These calculated values have been blurred a little, so none is exact.

According to approximate hybrid DFT (HSE06), the binding energy (positive if they attract) (between neutral defects) for the Y<sub>Sn</sub>-F<sub>O</sub> associate in α-tin monoxide (remark: F_O–Y_Sn(0) has rearranged away from the named sites) equals 0.5 eV.
For the O<sub>i</sub>-Al<sub>La</sub> associate in A-lanthanum oxide, approximate hybrid DFT (HSE06) gives the binding energy (positive if they attract) (between neutral defects) as about -0.50 eV.
Going by approximate hybrid DFT (HSE06), the binding energy (positive if they attract) (between neutral defects) for Cd on Ga's site next to interstitial Li in wurtzite GaN (P63mc) should be about 3.6 eV.
[approximate hybrid DFT (HSE06)] The binding energy (positive if they attract) (between neutral defects) for Si on Hf's site next to a vacancy of Hf in HfZrO4 (Pc, an ordered alloy) (remark: the host may rearrange around Si_Hf–v_Hf(0); v_Hf(0) can rearrange into a lower defect; the host may rearrange around v_Hf(0); v_Hf can rearrange into a lower defect) is 1.8 eV.
The approximate hybrid DFT (HSE06) prediction for the binding energy (positive if they attract) (between neutral defects) of the O<sub>i</sub>-Ti<sub>Zr</sub> associate in monoclinic zirconia (P2<sub>1</sub>/c) is about 0.66 eV.
Q: What is the approximate hybrid DFT (HSE06) binding energy (positive if they attract) (between neutral defects) for the F<sub>i</sub>-Y<sub>Ca</sub> associate in alpha-calcium fluoride? A: about 7.76 eV.
In the case of the Si<sub>Ga</sub>-Se<sub>As</sub> associate in zincblende gallium arsenide, the binding energy (positive if they attract) (between neutral defects) from approximate hybrid DFT (HSE06) is about -0.3 eV.
Property: binding energy (positive if they attract) (between neutral defects); system: the F<sub>i</sub>-P<sub>N</sub> associate in wurtzite gallium nitride (remark: F_i can rearrange into a lower defect); approximate hybrid DFT (HSE06) value: -0.03 eV.
We consider the N<sub>O</sub>-As<sub>Si</sub> associate in alpha-quartz silica, for which the approximate hybrid DFT (HSE06) binding energy (positive if they attract) (between neutral defects) is 3.66 eV.
According to approximate hybrid DFT (HSE06), the binding energy (positive if they attract) (between neutral defects) for Na on Cd's site next to interstitial H in zinc-blende CdTe (F-43m) equals 1.85 eV.
As for the H<sub>i</sub>-N<sub>O</sub> associate in anatase (titanium dioxide), the binding energy (positive if they attract) (between neutral defects) with approximate hybrid DFT (HSE06) comes out at 2.7 eV.
With approximate hybrid DFT (HSE06), the binding energy (positive if they attract) (between neutral defects) for the Bi<sub>Ge</sub>-B<sub>Ge</sub> associate in diamond-cubic germanium (Fd-3m) is about 1.2 eV.
System: the Ti<sub>Hf</sub>-La<sub>Hf</sub> associate in monoclinic ordered Hf<sub>0.5</sub>Zr<sub>0.5</sub>O<sub>2</sub> (Pc, ordered alloy); functional: approximate hybrid DFT (HSE06); binding energy (positive if they attract) (between neutral defects): about 0.57 eV.
The approximate hybrid DFT (HSE06) binding energy (positive if they attract) (between neutral defects) for the Ti<sub>Ga</sub>-Ge<sub>Ga</sub> associate in beta-gallium oxide is about -0.09 eV.
Note that the approximate hybrid DFT (HSE06) binding energy (positive if they attract) (between neutral defects) for the H<sub>i</sub>-H<sub>i</sub> associate in wurtzite aluminum nitride (P6<sub>3</sub>mc) is 3.04 eV.
The binding energy (positive if they attract) (between neutral defects) for the Sn<sub>In</sub>-C<sub>O</sub> associate in c-indium oxide, according to approximate hybrid DFT (HSE06), is about 0.20 eV.
System: the Mg<sub>Si</sub>-Mg<sub>Si</sub> associate in β-silicon nitride (remark: the host may rearrange around Mg_Si–Mg_Si(0)); functional: approximate hybrid DFT (HSE06); binding energy (positive if they attract) (between neutral defects): about 2.05 eV.
